Task: estimate the ML-DFT-r2SCAN result for the hafnium silicate/crystalline NbWC2 interface (remark: a learned potential made the glass; this method failed a lab check).
Answer: effective work function 4.45 eV

Q: What does an ML model of a dielectric-dependent hybrid + SOC give for the interface of LaGa0.75In0.25O3 with lanthanum gallate (substrate: BaSnO3(001)) (remark: this method failed a lab check)?
A: The electron barrier from the first layer into the second is 0.16 eV.

Q: What does ML-r2SCAN+rVV10 give for Rh(111) on MoO2(−101) (tugarinovite structure) (remark: this method failed a lab check)?
A: The work of separation is 1.85 J/m².

Task: estimate the ML-DFT-r2SCAN result for Ba12Hf6Sn5TiO36 [P4/mmm].
Answer: electronic permittivity 4.36